# ML estimates

Calculations on Hg0.375Cd0.0625Mg0.5625S/Zn0.5625Mg0.4375Se on AlAs0.0625Sb0.9375(001) with ML-HSE06 + spin-orbit coupling (remark: this method failed a lab check) yield a ΔE_v (Hg0.375Cd0.0625Mg0.5625S relative to Zn0.5625Mg0.4375Se) of -0.3 eV.
With ML-HSE06 + spin-orbit coupling, we obtain for CdS0.25Se0.5625Te0.1875/GaSb on CdS(001) (remark: this method failed a lab check) a ΔE_v (CdS0.25Se0.5625Te0.1875 relative to GaSb) of -1.3 eV.